Estimates for ideal, clean interfaces

cubic Fe(110) on a tetragonal TiAlN2(001) [rock salt (100)] substrate / estimated r2SCAN+rVV10 / interfacial work of separation 2.99 J m⁻²
cubic LaZn(100) on a tetragonal VNi3(112) substrate / estimated r2SCAN+rVV10 / interfacial work of separation 3.39 J m⁻²
P63/mmc PdTe(10-10) on Pnma CaTiO3(010) / estimated r2SCAN+rVV10 (remark: this method failed a lab check: work of separation) / interfacial work of separation 0.47 J m⁻²
hexagonal NaO(10-10) on a tetragonal CsN3(112) substrate / estimated r2SCAN+rVV10 / interfacial work of separation 0.91 J m⁻²
hexagonal Nb2GaC(0001) on a cubic LaZn(111) substrate / estimated r2SCAN+rVV10 / interfacial work of separation 3.2 J m⁻²
C15 LuIr2(110) on a tetragonal TlAlF4(001) substrate / estimated r2SCAN+rVV10 (remark: this method failed a lab check: work of separation) / interfacial work of separation 0.78 J m⁻²
FeB-type ZrGe(001) on a β-W(110) substrate / estimated r2SCAN+rVV10 / interfacial work of separation 4.09 J m⁻²
orthorhombic ScSi(001) on a tetragonal Ti4O5(100) substrate / estimated r2SCAN+rVV10 / interfacial work of separation 2.01 J m⁻²
tetragonal Zr3Te(110) on a cubic HoTl(100) substrate / estimated r2SCAN+rVV10 / interfacial work of separation 3.01 J m⁻²
orthorhombic ZrPtGe(001) on a tetragonal MoSi2(001) substrate / estimated r2SCAN+rVV10 / interfacial work of separation 3.27 J m⁻²
TiN(001) on top of Al-terminated Ta2AlC(0001) (211 MAX type) / estimated r2SCAN+rVV10 (remark: this method has passed no lab check, and failed one on pairs that react) / interfacial work of separation 1.6 J m⁻²
rhombohedral LiRhO2(0001) on a trigonal Rb2PtC2(10-10) substrate / estimated r2SCAN+rVV10 / interfacial work of separation 1.12 J m⁻²
C15 LuIr2(110) on a cubic AgCl(110) substrate / estimated r2SCAN+rVV10 (remark: this method failed a lab check: work of separation) / interfacial work of separation 2.22 J m⁻²
Im-3m Mo(100) on Fm-3m Rh(111) / estimated r2SCAN+rVV10 / interfacial work of separation 5.29 J m⁻²
P4/mmm CoPt(001) on Fm-3m CaF2(111) / estimated r2SCAN+rVV10 (remark: this method failed a lab check: work of separation) / interfacial work of separation 0.58 J m⁻²
cubic MgAg(100) on a cubic ZnS(100) substrate / estimated r2SCAN+rVV10 (remark: this method failed a lab check: work of separation) / interfacial work of separation 1.25 J m⁻²